compound; space group; case; functional; remark; result
Sc11GaAl12As24; Pm; (010) surface; ML-r2SCAN meta-GGA; -; surface energy 0.8 J/m2
Ga4P2Br3Cl3; I-42d; -; ML-PBE0; -; formation energy -0.9 eV/atom
Ti (10-10)/1L MoTe2 junction; -; -; ML-r²SCAN+rVV10 with HSE06 band edges; this method failed a lab check; electron barrier 0.8 eV
Zn-In-Rh-W compound Zn2InRh4W; R-3m, no. 166; -; ML-r2SCAN meta-GGA; -; shear modulus 63 GPa
AlB3P4; I-42m, no. 121; -; ML-HSE06 with spin-orbit coupling; -; predicted band gap 1.5 eV
a-ZrO2 with a VZr overlayer; -; -; ML-r2SCAN meta-GGA; "a learned potential made the glass; this method failed a lab check"; effective work function 3.7 eV
Zn3Cr2Te4Pt3Au; Fmm2, no. 42; (010) face; ML-r²SCAN+rVV10; -; surface energy 0.7 J/m2
Tl2SiO3; Cmc21, no. 36; -; ML-HSE06 hybrid DFT; -; electronic permittivity 4.3
melt-quenched amorphous Te57Ge17Se15Si11; -; -; ML-r²SCAN+rVV10; a learned potential made the glass; formation energy 0.0 eV/atom
sodium thorium molybdenum oxide (Na4ThMo4O16); I41/a, no. 88; -; ML-HSE06 hybrid DFT; -; predicted band gap 5.4 eV
melt-quenched amorphous B2O3-In2O3-Li2O (17 mol% In2O3 and 16 mol% Li2O, balance B2O3); -; -; ML-r²SCAN with HSE06's shift; "a learned potential made the glass; this method failed a lab check"; predicted Tauc gap 5.1 eV
CsYSc2P2Se6S4; C2; at 300 K; ML-r²SCAN+rVV10; -; isotopically pure lattice thermal conductivity 0.6 W/(m K)